formula & space group & method & remark & theoretical minimum κ$_{L}$ [W/(m K)] \\
\hline
YZr$_{7}$Ni$_{8}$As$_{8}$ & R32 & ML-DFT (r2SCAN) & probably metallic, and in good metals electrons carry most of the heat & 1.0 \\